ML-r²SCAN predicts that WHf3/amorphous HfSiO4 (remark: a learned potential made the glass) has a work of separation W_sep without relaxation of 2.90 J/m2.
ML-r²SCAN gives GeGa (space group P4/mmm) an estimated band gap of 0.00 eV.
an ML model of the study of adsorption in HSE06+D4 (starting from r2SCAN+rVV10's structures) predicts that the (11-23) Ge3N2 surface (space group R-3c) has an oxygen adsorption energy E_ads at the HSE06-D4 level of 0.19 eV.
ML-r²SCAN gives the (100) Ba5Sr surface (space group Cmmm) a γ_surf of 0.30 J/m2.
ML-HSE06 with spin–orbit coupling predicts that AlAs0.875P0.125/In0.125Al0.625Ga0.25P on AlAs0.5P0.5(001) (remark: this method failed a lab check) has a conduction band offset of In0.125Al0.625Ga0.25P with respect to AlAs0.875P0.125 of -0.03 eV.
ML-r2SCAN with HSE06 band edges gives Mg3La deposited on c-BN(001) (remark: this method failed a lab check) a Schottky barrier to the conduction band of 3.22 eV.
an ML model of a dielectric-dependent hybrid with spin–orbit coupling predicts that the β-AlGa0.75In0.25O3–β-AlGaO3 heterointerface, strained to β-In0.5Ga1.5O3 (001) (remark: this method failed a lab check) has a conduction band offset of β-AlGaO3 with respect to β-AlIn0.25Ga0.75O3 of 0.26 eV.
ML-r²SCAN gives Y7CrSi8O28 (space group P1) a modulus of rigidity of 64 GPa.
ML-r²SCAN gives the (010) surface of Ir2WO7 (space group Pc) a γ_surf of 1.35 J/m2.
ML-r2SCAN with HSE06's shift predicts that amorphous Hf79Ge21 oxynitride with 48% N (remark: a learned potential made the glass; this method failed a lab check) has an estimated Tauc optical gap of 3.33 eV.
ML-r2SCAN+rVV10 with HSE06 band edges predicts that Fm-3m TiN(100) on I-42m Cu2CdGeTe4(001) (remark: this method failed a lab check) has a Schottky barrier to the conduction band of -0.04 eV.
ML-r²SCAN gives Y3MgSn2 (space group P312) a plasma frequency of 2.12 eV.